Estimates for ideal, clean interfaces

Q: What does surrogate r²SCAN+rVV10 give for Ba(110) on MgF<sub>2</sub>(110) (remark: this method failed a lab check: a work of adhesion's change between two substrates)?
A: The work of separation is 0.6 J/m².

Task: estimate the surrogate r²SCAN+rVV10 result for orthorhombic LaYO<sub>3</sub>(001) covered by rhombohedral KSmS<sub>2</sub>(10-14).
Answer: work of separation 0.9 J/m²

Q: What does surrogate r²SCAN+rVV10 give for Tl(0001) on Nb2O5(100) (B-type pentoxide structure) (remark: this method failed a lab check: a work of adhesion's change between two substrates)?
A: The work of separation is 0.5 J/m².

Q: What does surrogate r²SCAN+rVV10 give for tetragonal Cu<sub>2</sub>CdSiTe<sub>4</sub>(001) covered by orthorhombic Cs<sub>2</sub>P<sub>3</sub>(111)?
A: The work of separation is 0.4 J/m².

Q: What does surrogate r²SCAN+rVV10 give for rhombohedral RbHoO<sub>2</sub>(10-11) covered by cubic CaO(100)?
A: The work of separation is 0.4 J/m².

Task: estimate the surrogate r²SCAN+rVV10 result for Pbcn Rh2S3(010) on Pbcn Rh2O3(001).
Answer: work of separation 1.7 J/m²

Task: estimate the surrogate r²SCAN+rVV10 result for Fm-3m AgBr(100) on Fd-3m ZnGa2O4(100).
Answer: work of separation 0.9 J/m²

Q: What does surrogate r²SCAN+rVV10 give for orthorhombic SrTa<sub>2</sub>O<sub>6</sub>(101) covered by hexagonal LaCu<sub>2</sub>(0001) (remark: this method failed a lab check: work of separation)?
A: The work of separation is 1 J/m².

Q: What does surrogate r²SCAN+rVV10 give for P63mc CdSe(11-20) on Ibam Ba2ZnSb2(010)?
A: The work of separation is 0.8 J/m².

Task: estimate the surrogate r²SCAN+rVV10 result for cubic PtAl(111) covered by hexagonal Er(0001).
Answer: work of separation 4.1 J/m²

Q: What does surrogate r²SCAN+rVV10 give for tetragonal Dy<sub>2</sub>O<sub>2</sub>Te(101) covered by rhombohedral YOF(0001)?
A: The work of separation is 0.6 J/m².

Q: What does surrogate r²SCAN+rVV10 give for rhombohedral YI<sub>3</sub>(0001) covered by cubic ScSe(100) (remark: this method failed a lab check: work of separation)?
A: The work of separation is 0.3 J/m².

Q: What does surrogate r²SCAN+rVV10 give for monoclinic ZrTe<sub>3</sub>(10-1) covered by orthorhombic Y<sub>3</sub>Ge<sub>4</sub>(001)?
A: The work of separation is 1.5 J/m².

Q: What does surrogate r²SCAN+rVV10 give for tetragonal Ti<sub>5</sub>Se<sub>4</sub>(110) covered by cubic LaZn(100)?
A: The work of separation is 1.5 J/m².

Task: estimate the surrogate r²SCAN+rVV10 result for Y(0001) on Ti-terminated Ti<sub>2</sub>SC(0001) (remark: this method has passed no lab check, and failed one on pairs that react).
Answer: work of separation 2.9 J/m²

Q: What does surrogate r²SCAN+rVV10 give for Pt(111) on Sr-ended SrMoO3(001) (cubic perovskite structure) (remark: this method has passed no lab check, and failed one on pairs that react)?
A: The work of separation is 2 J/m².